According to ML-HSE06 with spin-orbit coupling where it matters, averaged at 300 K, over all directions, Zn8NbRbSiS11 (space group R-3, No. 148) has a ⟨m_h*⟩ (HSE06) of 2.5 m_e.